Estimates, from a fitted model

# ML-estimated lattice thermal conductivity κ_L [W/(m K)]; ML-estimated bulk modulus B [GPa]
ErSn5Ir | 1.8 90
Sm$_{0.94}$Fe$_{3.4}$Ru$_{0.6}$As$_{12.07}$ | 2.9 120
CdCo$_{0.86}$Ir$_{0.14}$Sb | 1.7 100
Cu0.01Bi2S2.97Se0.03 | 0.9 37
As0.6Ir0.03Os0.08Ru0.89Sb1.4 | 5.2 130
InSnBi$_{3}$Sb$_{2}$Te$_{10}$ | 0.48 37
EuMg$_{2}$As$_{2}$ | 4.9 49
LiCdAsSe$_{3}$ | 0.9 31
Cu1.85Ag0.15HgSnTe4 | 1.0 48
RuGe0.33Sb2Te0.67 | 1.7 90
Eu$_{6}$Zr$_{4}$Al$_{43}$ | 3.0 77
Sr$_{9}$Ga$_{5}$Sb$_{9}$As$_{2}$ | 0.9 41
OsAs2Te | 4.3 100
MgCu2GeTe4 | 2.8 50
Cs$_{2}$GeAs$_{2}$ | 0.77 17
Yb0.16Hf1.84ZrNi4As4 (Pm) | 3.7 140